Mg2NF(101)/Ba3V2O8(01-12)
functional: ML-r2SCAN+rVV10 with HSE06 band edges
VBO (Mg2NF − Ba3V2O8): 2.97 eV

BiNbO4(010)/LaOS(201)
functional: ML-r2SCAN+rVV10 with HSE06 band edges
VBO (BiNbO4 − LaOS): -2.08 eV